Estimates from a network trained on simulations (not first-principles results):

crystal & space group & functional & largest gap in the phonon spectrum [cm^-1] \\
\hline
cubic YTeS & F$\bar{4}$3m, no. 216 & ML-DFT-r2SCAN & 20 \\
monoclinic ZnIn$_3$Ag$_2$Te$_2$S$_4$ & Cc, no. 9 & ML-r²SCAN+rVV10 & 34 \\
CoRhAsS6 & R3m & ML-r²SCAN+U & 12 \\
monoclinic ZnW$_2$O$_6$ & C2/m, no. 12 & ML-r²SCAN+U & 0 \\
monoclinic FeB$_4$O$_7$ & P2$_1$/m, no. 11 & ML-r²SCAN+U & 0 \\
monoclinic CsRb$_3$FePtO$_6$ & C2, no. 5 & ML-r²SCAN+U & 127 \\
VInCr4P8 & F-43m & ML-DFT-r2SCAN & 10 \\
monoclinic SrIn$_2$Cl$_8$ & P2/c, no. 13 & ML-r²SCAN+rVV10 & 74 \\